ML estimates for possibly hypothetical materials

| formula | space group | method | result |
|---|---|---|---|
| Cs2Br | P42/mnm | ML-vdW-DF3-opt2 | estimated E_gap 0.00 eV |
| Pbca PdSe₂(001)/F-43m ZnSe(110) stack | - | ML-r²SCAN+rVV10 with HSE06 band edges | valence band discontinuity ΔE_v (positive if higher in PdSe₂) 1.01 eV |